Surrogate-model predictions

[ML-estimated r²SCAN+rVV10] SiO2 (100) (I-42d)/BaSnF6 (01-12) stack: W_sep = 2.06 J/m^2
[ML-estimated r²SCAN+rVV10] Pd2Si (11−21) (Fe2P type) with a Na (110) overlayer (remark: this method has passed no lab check, and failed one on pairs that react): W_sep = 1.47 J/m^2
[ML-estimated r²SCAN+rVV10] CaS (100)/BaNb2O6 (021) stack: W_sep = 0.57 J/m^2
[ML-estimated r²SCAN+rVV10] Pm-3m SrTiO3(110) on Immm LiC(101): W_sep = 0.68 J/m^2
[ML-estimated r²SCAN+rVV10] Co2MnGe (111)/AgGaSe2 (101) stack (remark: this method failed a lab check: work of separation): W_sep = 2.05 J/m^2
[ML-estimated r²SCAN+rVV10] Ni (100)/TaSi2 (10-10) stack: W_sep = 4.44 J/m^2
[ML-estimated r²SCAN+rVV10] HfSi (111) (FeB type) with a Ru (0001) overlayer (remark: this method has passed no lab check, and failed one on pairs that react): W_sep = 4.32 J/m^2
[ML-estimated r²SCAN+rVV10] F-43m ZnSe(100) on Pmc21 InGaN2(100) [wurtzite (11-20)]: W_sep = 1.61 J/m^2
[ML-estimated r²SCAN+rVV10] GaAs (100)/Cu3NbS4 (100) stack: W_sep = 1.04 J/m^2
[ML-estimated r²SCAN+rVV10] ZrW2 (100)/ThN (100) stack: W_sep = 3.11 J/m^2
[ML-estimated r²SCAN+rVV10] Ti-terminated CaTiO3 (010) (orthorhombic perovskite type) with a Bi (0001) overlayer (remark: this method failed a lab check: a work of adhesion's change between two substrates): W_sep = 0.41 J/m^2
[ML-estimated r²SCAN+rVV10] Ti (10-11)/ScS (100) stack: W_sep = 2.12 J/m^2
[ML-estimated r²SCAN+rVV10] Pd7Se4 (100)/ZrSi (010) stack: W_sep = 2.75 J/m^2
[ML-estimated r²SCAN+rVV10] MgAu (111)/YB4 (100) stack: W_sep = 2.2 J/m^2
[ML-estimated r²SCAN+rVV10] ZnAs2 (100)/tetragonal BaTiO3 (100) stack: W_sep = 0.62 J/m^2
[ML-estimated r²SCAN+rVV10] InTaO4 (−111) (wolframite type) with an Ag (111) overlayer (remark: this method failed a lab check: a work of adhesion's change between two substrates): W_sep = 0.77 J/m^2
[ML-estimated r²SCAN+rVV10] Pt2Si3 (0001)/MgSiAs2 (110) stack (remark: this method failed a lab check: work of separation): W_sep = 1.58 J/m^2
[ML-estimated r²SCAN+rVV10] RbH (110)/BiScO3 (010) stack: W_sep = 1.23 J/m^2
[ML-estimated r²SCAN+rVV10] WB (112) (α-MoB type) with a Tl (0001) overlayer (remark: this method has passed no lab check, and failed one on pairs that react): W_sep = 1.49 J/m^2
[ML-estimated r²SCAN+rVV10] Fm-3m Rb2SnCl6(111) on P42/nmc HfO2(101): W_sep = 0.45 J/m^2
[ML-estimated r²SCAN+rVV10] I-42d CuAlS2(101) on C2/c Nb2O5(001): W_sep = 0.59 J/m^2
[ML-estimated r²SCAN+rVV10] SrNbO3 (100)/AlP (110) stack (remark: this method failed a lab check: work of separation): W_sep = 1.86 J/m^2
[ML-estimated r²SCAN+rVV10] CsBr (110)/cubic BN (110) stack: W_sep = 0.28 J/m^2
[ML-estimated r²SCAN+rVV10] SiO2 (100) (I-42d)/NaBr (110) stack: W_sep = 1.4 J/m^2
[ML-estimated r²SCAN+rVV10] Cmcm SrSn(010) on I-42d ZnCN2(110) (remark: this method failed a lab check: work of separation): W_sep = 0.83 J/m^2
[ML-estimated r²SCAN+rVV10] Ti2GaC (0001)/SrTl (111) stack: W_sep = 2.39 J/m^2
[ML-estimated r²SCAN+rVV10] ScGe2 (010)/LuMg (111) stack: W_sep = 3.11 J/m^2
[ML-estimated r²SCAN+rVV10] Ga-terminated Ti2GaC (0001) (211 MAX type) with a Cr (110) overlayer (remark: this method has passed no lab check, and failed one on pairs that react): W_sep = 3.83 J/m^2
[ML-estimated r²SCAN+rVV10] Pb (100)/NiS (02-21) stack: W_sep = 1.07 J/m^2
[ML-estimated r²SCAN+rVV10] Ta2Ni (101)/Cr3C (001) stack: W_sep = 5.56 J/m^2
[ML-estimated r²SCAN+rVV10] BaWO4 (001)/cubic ZnS (100) stack: W_sep = 0.79 J/m^2
[ML-estimated r²SCAN+rVV10] SiC (110) (zinc blende structure) with an Al (001) overlayer (remark: this method failed its lab check): W_sep = 2.58 J/m^2